Surrogate-model predictions

Calculations on Cmmm Ta5B6(111) on Fm-3m Cu(110) with ML-predicted r2SCAN+rVV10 yield a work of separation per unit area of 3.8 J m⁻².

Calculations on P-3m1 Ti2O(0001) on P6/mmm YGa2(10-11) with ML-predicted r2SCAN+rVV10 yield a work of separation per unit area of 3.2 J m⁻².

Calculations on NbAs (101) deposited on Ti3AlC2 (0001) with ML-predicted r2SCAN+rVV10 yield a work of separation per unit area of 3.7 J m⁻².

Calculations on cubic ZnS (111)A deposited on LiNbO2 (0001) with ML-predicted r2SCAN+rVV10 yield a work of separation per unit area of 0.8 J m⁻².

Calculations on TaNi3 (010) deposited on NbIr3 (100) with ML-predicted r2SCAN+rVV10 yield a work of separation per unit area of 5.2 J m⁻².

Calculations on Si (100) deposited on Sb2S3 (101) with ML-predicted r2SCAN+rVV10 yield a work of separation per unit area of 1.6 J m⁻².

With ML-predicted r2SCAN+rVV10, we obtain for Ce(111) on CoSi(110) (FeSi structure) (remark: this method has passed no lab check, and failed one on pairs that react) an interface separation energy of 3.2 J m⁻².

Calculations on the Al-ended Ta2AlC (0001)–Hf (0001) interface with ML-predicted r2SCAN+rVV10 (remark: this method has passed no lab check, and failed one on pairs that react) yield an interface separation energy of 3.8 J m⁻².

Calculations on the Al-ended Ti2AlN (0001)–Al (111) interface with ML-predicted r2SCAN+rVV10 (remark: this method has passed no lab check, and failed one on pairs that react) yield an interface separation energy of 2.1 J m⁻².

Calculations on LaSe (100) deposited on BeS (100) with ML-predicted r2SCAN+rVV10 (remark: this method failed a lab check: work of separation) yield a work of separation per unit area of 1.1 J m⁻².

With ML-predicted r2SCAN+rVV10, we obtain for Nb3Ge (100) deposited on V3Sb (111) a work of separation per unit area of 4.4 J m⁻².

With ML-predicted r2SCAN+rVV10, we obtain for PtS (101) deposited on Sr3SiO (100) a work of separation per unit area of 1.8 J m⁻².

With ML-predicted r2SCAN+rVV10, we obtain for CuAl2 (110) deposited on ScTe (10-10) a work of separation per unit area of 0.8 J m⁻².

With ML-predicted r2SCAN+rVV10, we obtain for TmMg (100) deposited on ZnO (10-10) (remark: this method failed a lab check: work of separation) a work of separation per unit area of 2.9 J m⁻².

Calculations on PdCoO2 (01-12) deposited on Nb4AlC3 (0001) with ML-predicted r2SCAN+rVV10 yield a work of separation per unit area of 3.9 J m⁻².

With ML-predicted r2SCAN+rVV10, we obtain for C2/m NbTe2(20-1) on P-3m1 CaMg2As2(0001) (remark: this method failed a lab check: work of separation) a work of separation per unit area of 0.5 J m⁻².